{"formula": "4H-SiC/a-Sc₀.₈Ho₀.₂O₁.₀₉N₀.₂₇ interface", "xc": "ML-r²SCAN with hybrid band edges", "remark": "a learned potential made the glass; this method failed a lab check; 4f levels left out", "conduction band offset of Sc₀.₈Ho₀.₂O₁.₀₉N₀.₂₇ with respect to 4H-SiC [eV]": 0.17}
{"formula": "LuNbO₄ (010)/Zn₂SnO₄ (010) [spinel (110)] junction", "xc": "ML-r²SCAN+rVV10 with HSE06 band edges", "valence band offset of LuNbO₄ with respect to Zn₂SnO₄ [eV]": -1.22}
{"formula": "La₄P₂Te", "sg": "No. 166", "xc": "ML-r²SCAN+rVV10", "predicted bandgap [eV]": 0.00}
{"formula": "ZnS (001) contacted by Ca₅Sb₃", "xc": "ML-DFT (r2SCAN)", "interfacial energy σ [J m-2]": -1.06}
{"formula": "BaZn₅Sn₂O₁₀", "sg": "No. 148", "xc": "ML-DFT (r2SCAN)", "static relative permittivity": 15.7}
{"formula": "Hf₄Ag₂NO", "sg": "No. 63", "xc": "ML-DFT (r2SCAN)", "modulus of rigidity (G) [GPa]": 74}
{"formula": "Zn₃NiFe₈O₁₆", "sg": "No. 115", "xc": "ML-r²SCAN+U and HSE06", "static relative permittivity": 14.9}
{"formula": "Ge₃Se", "sg": "No. 25", "xc": "ML-hybrid DFT (HSE06)", "predicted bandgap [eV]": 0.00}
{"formula": "Tl(0001) on Hf-ended SrHfO3(101) (orthorhombic perovskite structure)", "xc": "ML-r²SCAN+rVV10 with HSE06 band edges", "Ec − EF at the interface [eV]": 2.36}
{"formula": "selenium(VI) oxide", "sg": "No. 221", "xc": "ML-r²SCAN+rVV10", "ΔHf [eV/atom]": -0.32}
{"formula": "HfTe₂ (0001)/MnO (100)", "xc": "ML-r²SCAN+rVV10 with HSE06 band edges", "remark": "this method failed a lab check", "Ec − EF at the interface [eV]": 2.11}
{"formula": "FeB₃Ge₂", "sg": "No. 60", "case": "B/Ge site exchange, charge: 0", "xc": "ML-DFT (r2SCAN)", "defect formation energy E_form of a closely spaced antisite pair [eV]": 1.67}